Machine-learning estimates, not calculations

- hexagonal Ti (0001)/cubic ScPt (111) stack: estimated r²SCAN+rVV10 interfacial work of separation 3.8 J m⁻²
- Fm-3m Al(111) on Im-3m Cr(110): estimated r²SCAN+rVV10 interfacial work of separation 3.83 J m⁻²
- Pm-3m TiRe(111) on Fd-3m Pd13Te3(111): estimated r²SCAN+rVV10 interfacial work of separation 5.16 J m⁻²
- Pm-3m TbHg(100) on Fm-3m NaF(100): estimated r²SCAN+rVV10 (remark: this method failed a lab check: work of separation) interfacial work of separation 0.49 J m⁻²
- L12 TmIn₃ (100)/CaFe2O4-type SrY₂O₄ (001) stack: estimated r²SCAN+rVV10 (remark: this method failed a lab check: work of separation) interfacial work of separation 1.22 J m⁻²
- monoclinic MoO₂ (101̄)/orthorhombic NdBO₃ (011) stack: estimated r²SCAN+rVV10 (remark: this method failed a lab check: work of separation) interfacial work of separation 1.05 J m⁻²
- I-42d CdGeAs2(101) on F-43m CdS(110): estimated r²SCAN+rVV10 interfacial work of separation 0.66 J m⁻²
- Ti (0001) on top of Ta-ended Ta₂AlC (0001): estimated r²SCAN+rVV10 (remark: this method has passed no lab check, and failed one on pairs that react) interfacial work of separation 5.05 J m⁻²
- yellow TlI (010)/cubic Mg₂Sn (110) stack: estimated r²SCAN+rVV10 interfacial work of separation 0.55 J m⁻²
- hexagonal ScB₂ (101̄1)/tetragonal TiH₂ (101) stack: estimated r²SCAN+rVV10 interfacial work of separation 2.35 J m⁻²
- orthorhombic RuB₂ (001)/orthorhombic BaCl₂ (100) stack: estimated r²SCAN+rVV10 (remark: this method failed a lab check: work of separation) interfacial work of separation 0.89 J m⁻²
- hexagonal Cd (101̄0)/cubic ScAs (100) stack: estimated r²SCAN+rVV10 interfacial work of separation 0.91 J m⁻²